Properties predicted by machine learning for possibly hypothetical materials (not simulated directly)

When tetragonal Ag5BiF8 (I-4) is calculated with ML-DFT (r2SCAN), the CBM effective mass is 1.53 m_0. We ran ML-DFT (r2SCAN) on rhombohedral GaAlSeS (R3m) and found that its CBM effective mass is 0.54 m_0. When monoclinic Y2CuMnO6 (P21/c) is calculated with ML-r2SCAN+U, the CBM effective mass is 1.86 m_0. When hexagonal Nd3CoAlS7 (P63) is calculated with ML-DFT (r2SCAN), the CBM effective mass is 8.8 m_0.